Estimates for ideal, clean interfaces

estimated r2SCAN+rVV10 run on P63/mmc Ti2AlN(10-10) on Im-3m Mo(100) finished: work of separation = 2.64 J/m²
estimated r2SCAN+rVV10 run on PtSe2 (0001) [P-3m1] deposited on Re (10-11) [P6_3/mmc] finished: work of separation = 2.19 J/m²